Surrogate-model predictions

CsCl-type NdCd(110)/cubic YbHg(110) stack by surrogate r2SCAN+rVV10 => work of separation 2.04 J/m²
rhombohedral trinickel diselenide (10-11)/hexagonal thulium(0001) stack by surrogate r2SCAN+rVV10 => work of separation 3.18 J/m²